ML estimates

Crystal  Space group  Case  Theory  Solution enthalpy referenced to the pure solute element [eV]
Bi-II  -  isolated As solute atom  ML-r²SCAN+rVV10  0.2
fcc Pt  -  isolated Zn solute atom  ML-DFT (r2SCAN)  -1.6
α-Cr  -  isolated Ga solute atom  ML-DFT (r2SCAN)  -0.2
Rh  Fm3̄m  isolated Hf solute atom  ML-DFT (r2SCAN)  -2.6
body-centered cubic Nb  -  isolated Sb solute atom  ML-DFT (r2SCAN)  -1.1
bcc W  -  isolated Pd solute atom  ML-DFT (r2SCAN)  1.5
fcc Sn  -  isolated Hf solute atom  ML-DFT (r2SCAN)  0.8
Ir  Fm-3m  dilute Cu solute  ML-DFT (r2SCAN)  0.5